Throughout this document, values are a machine-learned model's estimates of what the named functional would produce, not calculations or measurements. Some random noise has been added.

Density functional theory with ML-estimated HSE06 puts the association energy (energy released on pairing, with all species neutral) for cubic BN with the F-on-N substitution sitting right next to the O-on-N substitution at 1.75 eV.
In this work, the binding energy (drop in energy from two distant neutral defects to one neutral pair) for an extra Na atom on the monolayer and a vacancy on the Se sublattice in adjacent positions in the monolayer MoSe2 lattice at the ML-estimated HSE06 level is about 1.8 eV.
Based on ML-estimated HSE06, the total binding energy (energy released on assembling the neutral cluster from isolated neutral defects) for a monovacancy with three C and one Bi substituted in its first shell in Si is estimated at 3.79 eV.
The value we adopt for the ML-estimated HSE06 defect binding energy (pair and separate parts all uncharged, positive means bound) of zinc-blende InP with Ta at an interstitial site sitting right next to the N_i defect is 3.1 eV.
With exchange and correlation described by ML-estimated r2SCAN, the segregation energy (negative when the best interface site is more stable than a site inside the semiconductor) for Be at a site normally held by Si at the interface between amorphous Hf0.6Mg0.4O1.6 and Si(001) (remark: an idealized interface; a learned potential made the glass) is about -0.6 eV.
We consider the F-on-O substitution next to S on the O sublattice in cuprite Cu2O, for which the ML-estimated HSE06 neutral complex binding energy is 0.88 eV.
Q: What is the ML-estimated HSE06 binding energy (drop in energy from two distant neutral defects to one neutral pair) for Al at a site normally held by Zn and substitutional As on the Se site on neighbouring sites in ZnSe? A: 2.73 eV.
For Sc2O3 (Ia-3) with the Ni_i defect sitting right next to the Se_O substitutional defect, the complex binding energy (sum of the two neutral formation energies minus that of the neutral pair) expected from ML-estimated HSE06 is 0.1 eV.
Evaluating the binding energy (drop in energy from two distant neutral defects to one neutral pair) for the 1NN complex of a single Ga atom replacing W with one Zr atom adsorbed on the sheet in monolayer WS2 with ML-estimated HSE06 gives about 5.8 eV.
Modelling the Cr(110)/Ti-ended Mn5Si3-type Ti5Si3(0001) interface with 9.8 N atoms per square nanometre (remark: this method has passed no lab check, and failed one on pairs that react) with ML-estimated r2SCAN+rVV10, one finds that the work of separation (relaxed, with the impurity staying on whichever surface gives the lower energy) is 2.7 J/m².
Property: interfacial work of separation; system: the Bi(0001)/TiSi(210) (FeB structure) stack with 4.8 atoms of O per square nanometre between the layers (remark: this method has passed no lab check, and failed one on pairs that react); ML-estimated r2SCAN+rVV10 value: about 0.5 J/m2.
For the relaxed separation work of Tl(0001) in contact with rock salt-type TaN(110) across an interface containing 7.3e14 N atoms per square centimetre (remark: not checked against measurements), ML-estimated r2SCAN yields 0.6 J/m².
For one S atom in an interstitial position in the interfacial region of Li/Si(001) (remark: an idealized interface), we find the ML-estimated r2SCAN solute segregation energy (energy with the dopant at its preferred interface site less that with it in the semiconductor) to be -5.80 eV.
Checked the ML-estimated HSE06 pair stabilization energy (energy saved by combining two neutral defects into a neutral complex) for MgO (Fm-3m) containing Na occupying one Mg site and the Pt_Mg substitutional defect as nearest neighbours and got 5.07 eV.
The interface segregation energy (lowest-energy interface site minus semiconductor bulk site) for substitutional S at the boundary between Si(111) and a film of Lu (remark: an idealized interface), according to ML-estimated r2SCAN, is about -3.8 eV.
At the ML-estimated r2SCAN level, the bulk-to-interface segregation energy for interstitial Ru at the interface that Ge(001) forms with Ru (hcp) (remark: an idealized interface) is -2.7 eV.
